* AlRaH5 (Pna2_1), at 300 K: ML-r2SCAN phonon frequency below which 50% of the heat is carried 37 1/cm
* AlInZn3Se6 (R3m), at 300 K: ML-r2SCAN phonon frequency below which 50% of the heat is carried 37 1/cm
* Na2KBO3 (Pmmn), at 300 K: ML-r2SCAN phonon frequency below which 50% of the heat is carried 77 1/cm
* ZrPtBa2O6 (Fm-3m), at 300 K: ML-r2SCAN phonon frequency below which 50% of the heat is carried 74 1/cm
* K3BiSe4 (Pnma), at 300 K: ML-r2SCAN phonon frequency below which 50% of the heat is carried 22 1/cm
* ZnMn2SnO6 (R3), at 300 K: ML-r²SCAN+U phonon frequency below which 50% of the heat is carried 63 1/cm
* SnK2As2 (Ibam), at 300 K: ML-r²SCAN+rVV10 phonon frequency below which 50% of the heat is carried 31 1/cm
* Hf2Co2TaSb (I-42d), at 300 K: ML-r2SCAN phonon frequency below which 50% of the heat is carried 66 1/cm
* HfNa2K2Te4 (R-3m), at 300 K: ML-r²SCAN+rVV10 phonon frequency below which 50% of the heat is carried 27 1/cm
* Y16SiGe3O32 (P1), at 300 K: ML-r2SCAN phonon frequency below which 50% of the heat is carried 58 1/cm
* lithiowodginite (Ta3LiO8), at 300 K: ML-r2SCAN phonon frequency below which 50% of the heat is carried 54 1/cm
* BaCe3O7 (Ccc2), at 300 K: ML-r2SCAN phonon frequency below which 50% of the heat is carried 50 1/cm